Surrogate-model predictions

{"compound": "tetragonal Ta2Se(001) on trigonal SiO2(01-11)", "method": "ML-predicted r²SCAN+rVV10", "remark": "this method failed a lab check: work of separation", "work of separation (WoS) [J m-2]": 0.55}
{"compound": "face-centered cubic Pt(111) on CsCl-type TbMg(111)", "method": "ML-predicted r²SCAN+rVV10", "work of separation (WoS) [J m-2]": 4.27}